Machine-learning estimates, not calculations

1. TiO2 (space group P42/mnm), Mn on interstitial sites [+3], rutile: ML-predicted HSE06 migration energy 1.19 eV